At the ML-r2SCAN level, Ti$_{3}$Co$_{2}$Au (P4/mmm) shows a formation energy of -0.38 eV/atom.

According to ML-r2SCAN, a neutral Ga-site vacancy (VGa) in CrZn$_{8}$Ga (P-6m2) (Ga-rich) has a formation energy of 0.59 eV.

At the ML-HSEsol level, RbOs$_{15}$ZnMn$_{7}$Ge$_{8}$Se$_{32}$ (P1) shows a formation energy of -0.42 eV/atom.

According to ML-r2SCAN+rVV10, C$_{18}$H$_{15}$Cl$_{6}$SO$_{5}$ (P1) has an electron effective mass of 11.1 m_e.

According to ML-r2SCAN, dilute-limit As incorporation in nickel (Im-3m) has a heat of solution from its element of -0.36 eV.

According to ML-r2SCAN+rVV10, quasi-harmonic to first order, ordered Cs$_{0.25}$Li$_{2.75}$P (P3m1) has a mean linear thermal expansion at 300 K by r2SCAN of 25.8 10⁻⁶/K.

According to ML-r2SCAN+U, FrMnAlF6 (Imma) has an electron effective mass of 0.49 m_e.

According to ML-r2SCAN, orthorhombic Cu2InVS4 (Ama2, No. 40) has an electronic permittivity of 7.71.

At the ML-r2SCAN level, silver bromide (P3$_{2}$21) shows an electronic permittivity by r2SCAN of 5.05.

At the ML-r2SCAN+rVV10 level, amorphous Zn$_{0.65}$Ga$_{0.14}$W$_{0.11}$Sn$_{0.1}$O$_{1.39}$ (remark: a learned potential made the glass) shows a Young's modulus of 91 GPa.

At the ML-r2SCAN level, Cr$_{5}$Ge$_{4}$Se (011) (Immm) shows a work function of 4.55 eV.

According to ML-r2SCAN, GaB$_{15}$Se$_{16}$ (Cm) (at 300 K) has an isotopically pure lattice thermal conductivity of 23.1 W/(m K).

According to an ML model of a dielectric-dependent hybrid+SOC, the LaGaO$_{3}$–Pb$_{0.5}$Ba$_{0.5}$SnO$_{3}$ heterointerface, coherently strained to (001)-oriented Sr$_{0.5}$Pb$_{0.5}$SnO$_{3}$ (remark: this method failed a lab check) has a hole barrier from the first layer into the second of 0.01 eV.

According to ML-r2SCAN+rVV10, the CsCl(110) [Pm-3m]/LiF(100) [Fm-3m] interface (remark: this method failed a lab check) has a work of separation of 0.21 J/m².

According to ML-r2SCAN+rVV10, the Pd$_{2}$B(010) [Pnnm]/BaTe$_{3}$(001) [P-42$_{1}$m] interface (remark: this method failed a lab check) has a work of separation of 1.28 J/m².

At the ML-r2SCAN level, PtIn (0001) (P6/mmm) shows an adsorption energy of H by r2SCAN of -0.56 eV.